Surrogate-model predictions

ML-estimated r2SCAN gives diffusion of interstitial Be in boron monoarsenide (F-43m) (zinc-blende, doubly positive) a migration barrier of 1.03 eV.
ML-predicted r2SCAN gives vacancy-assisted diffusion of substitutional Ta on Ga sites in gallium monophosphide (singly negative) a migration barrier of 2.18 eV.
ML-HSE06 predicts that Ni migration by the vacancy mechanism in SiC (F-43m) (3C, on C's site, paired with a vacancy of C, charge +2) has a migration barrier of 5.94 eV.
ML-estimated r2SCAN gives diffusion of interstitial La in boron nitride (P6_3/mmc) (hexagonal, triply positive) a migration barrier of 0.8 eV.
ML-r2SCAN gives N migration by the vacancy mechanism in HfO2 (P21/c) (monoclinic, on O's site, paired with a vacancy of O, charge +1) a migration barrier of 2.24 eV.
ML-predicted r2SCAN predicts that diffusion of interstitial B in aluminium nitride (singly positive) has a migration barrier of 1.25 eV.
ML-r2SCAN gives vacancy-assisted diffusion of substitutional W on Ga sites in gallia (C2/m) (β-phase, net charge 0) a migration barrier of 2.94 eV.